Task: estimate the ML-r2SCAN+rVV10 with HSE06 band edges result for the SrGeO₃(111̄)/La₂SiO₅(100) interface.
Answer: valence band offset (SrGeO₃ relative to La₂SiO₅) -0.88 eV

Q: What does ML-r2SCAN+rVV10 with HSE06 band edges give for the Cu₂SiS₃(010)/ε-In₂S₃(011̄2) interface?
A: The valence band offset (Cu₂SiS₃ relative to In₂S₃) is 1.09 eV.

Q: What does ML-r2SCAN+rVV10 with HSE06 band edges give for P63/mmc WSe2(0001) on P63/mmc WSe2(0001), fit 2?
A: The valence band offset (film relative to the substrate) is -0.02 eV.

Q: What does ML-r2SCAN+rVV10 with HSE06 band edges give for P-4m2 InGaSb2(100) [zincblende (110)] on Pmn21 Ag3PS4(010)?
A: The valence band offset (InGaSb₂ relative to Ag₃PS₄) is 1.30 eV.

Task: estimate the ML-r2SCAN+rVV10 with HSE06 band edges result for I-42d MgGeP2(110) on F-43m BeTe(110).
Answer: valence band offset (MgGeP₂ relative to BeTe) -0.50 eV

Task: estimate the ML-r2SCAN+rVV10 with HSE06 band edges result for the TbPO₄(100)/PtO₂(010) interface (remark: 4f levels left out).
Answer: valence band offset (TbPO₄ relative to PtO₂) -1.48 eV

Q: What does ML-r2SCAN+rVV10 with HSE06 band edges give for the GdVO₄(110)/AlF₃(101̄4) interface (remark: 4f levels left out)?
A: The valence band offset (GdVO₄ relative to AlF₃) is 2.43 eV.

Task: estimate the ML-r2SCAN+rVV10 with HSE06 band edges result for the Sb₂Te₂Se(0001)/cubic C(100) interface.
Answer: valence band offset (Sb₂Te₂Se relative to C) 1.12 eV

Task: estimate the ML-r2SCAN+rVV10 with HSE06 band edges result for the trigonal La₂O₃(011̄1)/Ba₂HfS₄(001) interface.
Answer: valence band offset (La₂O₃ relative to Ba₂HfS₄) -1.16 eV

Task: estimate the ML-r2SCAN+rVV10 with HSE06 band edges result for the GeF₂(100)/MgB₇(010) interface.
Answer: valence band offset (GeF₂ relative to MgB₇) -1.95 eV

Task: estimate the ML-r2SCAN+rVV10 with HSE06 band edges result for the Zn₂SnO₄(100) [spinel (110)]/TiO₂(110) [P4₂/mnm] interface.
Answer: valence band offset (Zn₂SnO₄ relative to TiO₂) 0.18 eV

Q: What does ML-r2SCAN+rVV10 with HSE06 band edges give for the NaF(100)/CeO₂(110) interface, fit 2?
A: The valence band offset (NaF relative to CeO₂) is -2.70 eV.

Q: What does ML-r2SCAN+rVV10 with HSE06 band edges give for the RbSmS₂(0001)/GaAs(110) interface (remark: 4f levels left out)?
A: The valence band offset (RbSmS₂ relative to GaAs) is 0.93 eV.

Q: What does ML-r2SCAN+rVV10 with HSE06 band edges give for the Rb₂CaH₄(001)/ScAlO₃(110) interface?
A: The valence band offset (Rb₂CaH₄ relative to ScAlO₃) is 1.05 eV.

Q: What does ML-r2SCAN+rVV10 with HSE06 band edges give for P-3m1 BaMg2P2(0001) on C2/c GdNbO4(22-1) (remark: 4f levels left out)?
A: The valence band offset (BaMg₂P₂ relative to GdNbO₄) is 3.42 eV.

Q: What does ML-r2SCAN+rVV10 with HSE06 band edges give for Fm-3m CeO2(110) on C2/c BiVO4(010)?
A: The valence band offset (CeO₂ relative to BiVO₄) is -0.26 eV.

Task: estimate the ML-r2SCAN+rVV10 with HSE06 band edges result for the SnTe(110)/Ge(110) interface.
Answer: valence band offset (SnTe relative to Ge) 0.00 eV

Q: What does ML-r2SCAN+rVV10 with HSE06 band edges give for Fm-3m GeTe(100) on Fd-3m C(110), fit 3?
A: The valence band offset (GeTe relative to C) is 1.33 eV.

Q: What does ML-r2SCAN+rVV10 with HSE06 band edges give for F-43m InP(110) on Fd-3m La2Zr2O7(110)?
A: The valence band offset (InP relative to La₂Zr₂O₇) is 2.46 eV.

Q: What does ML-r2SCAN+rVV10 with HSE06 band edges give for the MgO(100)/CuInS₂(110) interface?
A: The valence band offset (MgO relative to CuInS₂) is -1.59 eV.

Q: What does ML-r2SCAN+rVV10 with HSE06 band edges give for the cubic GeTe(110)/AlInP₂(100) [zincblende (110)] interface?
A: The valence band offset (GeTe relative to AlInP₂) is 1.18 eV.

Task: estimate the ML-r2SCAN+rVV10 with HSE06 band edges result for the AgI(100)/FeP₂(001) interface.
Answer: valence band offset (AgI relative to FeP₂) -0.31 eV

Q: What does ML-r2SCAN+rVV10 with HSE06 band edges give for the AgCl(100)/AlSb(110) interface?
A: The valence band offset (AgCl relative to AlSb) is -1.78 eV.

Task: estimate the ML-r2SCAN+rVV10 with HSE06 band edges result for the CuBr(110)/t-HfO₂(001) interface.
Answer: valence band offset (CuBr relative to HfO₂) 3.41 eV